# Neural-network predictions for real and hypothetical materials (not first-principles results)

At the ML-HSE06 level, IrN2 [P21/c] shows an estimated energy band gap of 1.32 eV.
According to ML-DD-r2SCANH with spin-orbit coupling, YScTiO5 [#55] has an estimated energy band gap of 5.74 eV.
At the ML-HSE06 level, Mg2TiAlIn15Sn8O44 [#14] shows an estimated energy band gap of 3.19 eV.
At the ML-HSE06 level, Tl6BeS4 [#186] shows an estimated energy band gap of 1.13 eV.
According to ML-HSE06, RbPdS [#12] has an estimated energy band gap of 0.00 eV.
According to ML-HSE06, La4Ti2GaSbN2 [#111] has an estimated energy band gap of 0.00 eV.
At the ML-HSE06 level, C6H12N6O10Cd [P-1] shows an estimated energy band gap of 4.33 eV.
According to ML-HSE06, NaIr2AlAs [#129] has an estimated energy band gap of 0.00 eV.
At the ML-HSE06 level, H6C2SeOF2 [#38] shows an estimated energy band gap of 4.70 eV.
At the ML-HSE06 level, C16H8At2F4N2 [#2] shows an estimated energy band gap of 3.37 eV.
According to ML-HSE06, P2TeO8 [#12] has an estimated energy band gap of 3.18 eV.
According to ML-HSE06, Na2AgBi [#63] has an estimated energy band gap of 0.74 eV.
According to ML-HSE06, ScTa2O6 [#150] has an estimated energy band gap of 0.14 eV.
According to ML-HSE06, Lu4CoSc3W4O24 [#1] has an estimated energy band gap of 3.76 eV.
At the ML-HSE06 level, NbMo3O11 [#14] shows an estimated energy band gap of 0.09 eV.
According to ML-HSE06, Ba2LuTlCd2Ag6S10 [#156] has an estimated energy band gap of 0.63 eV.
At the ML-HSE06 level, Rb3Ca2F7 [#136] shows an estimated energy band gap of 8.21 eV.
At the ML-HSE06 level, C6H11N2O4P [#2] shows an estimated energy band gap of 4.68 eV.
At the ML-QSGW level, P2Te3 [R-3m] shows an estimated energy band gap of 0.32 eV.
At the ML-HSE06 level, Ag6Sn6Ge2Te11As3 [P3m1] shows an estimated energy band gap of 0.00 eV.
At the ML-HSE06 level, TlMnFe2I8 [R3m] shows an estimated energy band gap of 1.30 eV.
According to ML-HSE06, LaMnSe3 [#62] has an estimated energy band gap of 0.00 eV.
At the ML-HSE06 level, potassium tetrachlorostannate(II) (K2SnCl4) [#155] shows an estimated energy band gap of 3.74 eV.
According to ML-HSE06, Co2O3F [#1] has an estimated energy band gap of 1.15 eV.
According to ML-HSE06, C22H42 [#2] has an estimated energy band gap of 5.55 eV.
According to ML-HSE06, Ca2O(SeO4) [#12] has an estimated energy band gap of 3.81 eV.
According to ML-HSE06, HoPtNbO6 [P-1] (remark: 4f levels left out) has an estimated energy band gap of 3.21 eV.
According to ML-DD-RSH-CAM with spin-orbit coupling, Be2SnGeP4 [Pmn21] has an estimated energy band gap of 1.33 eV.
According to ML-HSE06, ZnAgF6 [#2] has an estimated energy band gap of 1.82 eV.
According to ML-HSE06, SrTiGeO5 [C2/c] has an estimated energy band gap of 4.43 eV.
According to ML-HSE06, Pb3SnZr4S8 [#8] has an estimated energy band gap of 0.00 eV.
At the ML-HSE06 level, CdRuCl6 [#5] shows an estimated energy band gap of 1.69 eV.